Estimates from a network trained on simulations (not first-principles results).

Calculations on W on Nb's site in Ca2LaNbO6 [R3] (in the growth that favours it most) with ML-r2SCAN with HSE06 band edges (remark: further charges may be stable) yield a formation energy with Fermi level in mid gap of -0.75 eV. With ML-PBE0, we obtain for SrBr2F4 [Fddd] an electronic permittivity of 2.54. Calculations on GaAs0.6875P0.3125/Ge0.875Sn0.125, coherently strained to (001)-oriented GaAs with ML-HSE06+SOC (remark: this method failed a lab check) yield an electron barrier from the first layer into the second of -0.29 eV. With ML-r2SCAN+rVV10, we obtain for Nb5Ba6S17 [P1] a shear modulus of 21.6 GPa. With ML-DFT (r2SCAN), we obtain for Cs2KEuF6 [Fm-3m] a mean electron effective mass of 28 m_e. With ML-r2SCAN+rVV10 with HSE06 band edges, we obtain for the cubic CdTe(110)/skutterudite CoSb3(110) heterojunction a valence offset (film less substrate) of -0.79 eV. With ML-DFT (r2SCAN), we obtain for NbYCa2O6 [Pc] a mean electron effective mass of 2.48 m_e. With ML-DFT (r2SCAN), we obtain for N in Ni at 900 K a free energy of segregation to grain boundaries of -0.79 eV. Calculations on Si2O3F2 [P6mm] with ML-DFT (r2SCAN) yield a bulk modulus of 27.5 GPa. Calculations on Sr2HS2Cl [R-3m] with ML-DFT (r2SCAN) yield a formation energy of -1.95 eV/atom. Calculations on NH4Cd2F5 [P-1] with ML-r2SCAN+rVV10 yield a mean electron effective mass of 0.49 m_e. With ML-hybrid DFT (HSE06), we obtain for the (0 0 1) surface of SnBa2O3 [C2/c] (from the bulk band edges) an ionization energy of 3.77 eV.